# Approximate values from a learned model for possibly hypothetical materials (not calculations)

ML-r²SCAN gives CrAu₂Al (Cmcm, #63) a bulk modulus of 128 GPa. ML-r²SCAN predicts that NaHgTaO₄ (Imma, #74) has a bulk modulus of 99 GPa.